Estimated by a model fitted to DFT

ML-estimated HSE06 predicts that substitutional B on the C sublattice next to Se on the Si site in 4H-SiC (remark: shallow levels aren't counted) has a transition level above valence band (0/-1) of 2.79 eV.
surrogate HSE06 predicts that an extra N atom between lattice sites next to Ca at a site normally held by Hf in monoclinic HfO2 (remark: shallow levels aren't counted) has a transition level for +1/0 relative to the VBM of 1.61 eV.
ML-estimated HSE06 predicts that a nearest-neighbor pair of P at an O site and Mg in place of one La atom in A-La2O3 (remark: shallow levels aren't counted) has a transition level above valence band (+6/+4) of 1.55 eV.
ML-estimated HSE06 gives substitutional B on the Al site adjacent to the O_i defect in wurtzite AlN (remark: shallow levels aren't counted) a ε(+2/+1) referenced to the valence band edge of 0.3 eV.
ML-estimated HSE06 gives the Br_O-Fe_i complex in quartz-type GeO2 (remark: shallow levels aren't counted) a +2/+1 charge-state transition energy above the VBM of 2.77 eV.
ML-predicted HSE06 gives a complex of As at an O site and Ga on the Si site in orthorhombic Si2N2O (remark: shallow levels aren't counted) a 0/-1 thermodynamic level (from VBM) of 2.32 eV.
estimated HSE06 gives scandium at a silicon site beside carbon in place of one oxygen atom in quartz (SiO2) (space group P3221) (remark: shallow levels aren't counted) a transition level for +3/+1 relative to the VBM of 1.71 eV.